These calculated values have been blurred a little, so none is exact

compound, system, theory, (+1/0) defect level below the bottom of the conduction band [eV]
Ge, sulfur–indium defect pair (S_Ge–In_Ge), approximate DFT-HSE06, -0.17
cubic diamond (C), germanium–aluminum defect pair (Ge_C–Al_C), approximate DFT-HSE06, 2.48